Surrogate-model predictions

Formula	Method	Remark	Work of separation [J/m²]
hexagonal InN (0001)A/rhombohedral Ca2PI (0001)	ML-estimated r²SCAN+rVV10	-	0.56
cubic ZnTe (100)/β-BeO2H2 (011)	ML-estimated r²SCAN+rVV10	-	0.55
orthorhombic Sc2Te3 (001)/tetragonal LaCuOS (102)	ML-estimated r²SCAN+rVV10	-	0.9
Pm-3n Cr3Si(100) on R32 Ni3Se2(01-12)	ML-estimated r²SCAN+rVV10	-	2.99
NaCl-type PaN (111)/rhombohedral Ti8C5 (01-15)	ML-estimated r²SCAN+rVV10	-	2.94
orthorhombic Ag2SO4 (001)/orthorhombic MgGeN2 (010)	ML-estimated r²SCAN+rVV10	-	1.22
P-4m2 HgCdTe2(100) [zincblende (110)] on Pbam Bi2Al4O9(100)	ML-estimated r²SCAN+rVV10	-	0.24
R-3m B13C2(01-15) on P4/nmm PrOI(001)	ML-estimated r²SCAN+rVV10	this method failed a lab check: work of separation	0.37
F-43m InP(100) on Fm-3m AgBr(100)	ML-estimated r²SCAN+rVV10	-	0.97
cubic HfW2 (100)/ζ-Fe2N-type V2C (110)	ML-estimated r²SCAN+rVV10	-	5.51
orthorhombic SrSnO3 (010)/B1 MgO (100)	ML-estimated r²SCAN+rVV10	-	2.41
cubic YZn (100)/monoclinic ZnSiO3 (110)	ML-estimated r²SCAN+rVV10	this method failed a lab check: work of separation	2.39
hexagonal Tc (10-11)/tetragonal Nb3B2 (100)	ML-estimated r²SCAN+rVV10	-	5.35
hexagonal close-packed Os (0001)/rhombohedral Sr2NI (0001)	ML-estimated r²SCAN+rVV10	this method failed a lab check: work of separation	0.41
monoclinic Cu2SiSe3 (010)/cubic CuCl (110)	ML-estimated r²SCAN+rVV10	-	0.65
R-3m HgIn(01-12) on Fddd TiGe2(010)	ML-estimated r²SCAN+rVV10	-	1.32
rhombohedral AgScO2 (11-20)/hexagonal GaN (10-10)	ML-estimated r²SCAN+rVV10	-	2.18
interface between Ni (111) and B-terminated ScB2 (0001) (aluminium diboride structure)	ML-estimated r²SCAN+rVV10	this method has passed no lab check, and failed one on pairs that react	5.41
cubic FeCo (110)/cubic GaSb (100)	ML-estimated r²SCAN+rVV10	this method failed a lab check: work of separation	2.27
cubic MgAg (110)/orthorhombic Ag2GeS3 (100)	ML-estimated r²SCAN+rVV10	this method failed a lab check: work of separation	1.02
hexagonal Hf (10-11)/α-Ti3SiC2 (10-12)	ML-estimated r²SCAN+rVV10	-	4.04
interface between Ce (111) and Sr-terminated SrHfO3 (010) (orthorhombic perovskite structure)	ML-estimated r²SCAN+rVV10	this method failed a lab check: a work of adhesion's change between two substrates	1.32
Cu3Au-type VIr3 (100)/α-CaF2 (110)	ML-estimated r²SCAN+rVV10	this method failed a lab check: work of separation	1.02
Im-3m Cr(110) on Pm-3m ScAl3(100)	ML-estimated r²SCAN+rVV10	-	3.4